Task: estimate the ML-r2SCAN+U result for Na2Ni(SeO4)2 (space group P-1).
Answer: bulk modulus 46.6 GPa

Task: estimate the ML-DFT-r2SCAN result for a-(HfO2)0.82(BaO)0.1(SiO2)0.08 (remark: a learned potential made the glass).
Answer: static dielectric constant 16.5

Task: estimate the ML-DFT-r2SCAN result for Ti7C6N (space group C2/m).
Answer: shear modulus 211 GPa

Q: What does ML-DFT-r2SCAN give for CuMgCr4Se8 (space group R3m)?
A: The shear modulus is 23.7 GPa.

Task: estimate the ML-r2SCAN+rVV10 result for ZnF2(100) with a CoAl(110) overlayer (remark: this method failed a lab check).
Answer: work of separation 1.03 J/m²

Task: estimate the ML-r2SCAN+U result for Rb2CaVF6 (space group Fm-3m) (at 300 K).
Answer: isotopically pure lattice thermal conductivity 2.39 W/(m K)

Task: estimate the ML-DFT-r2SCAN result for MgAl2ZnCu6Ag14 (space group Pnma).
Answer: estimated band gap 0.00 eV

Q: What does ML-DFT-r2SCAN give for amorphous Se92Al8 oxynitride with 16% N (remark: a learned potential made the glass)?
A: The formation energy is -1.41 eV/atom.